ML estimates for materials that may not exist (not calculations).

Calculations on a Gd-on-Sr substitution in SrGeTeO₆ (space group P312) with ML-HSE06 (remark: further charges may be stable; 4f levels left out) yield a charge-state transition level (+/0) referenced to the VBM of 4.6 eV.
With ML-r²SCAN with HSE06 band edges, we obtain for a P-on-Ge substitution in GeSi₉ (space group I4̄) (remark: further charges may be stable) a charge-state transition level (+/0) referenced to the VBM of 1.1 eV.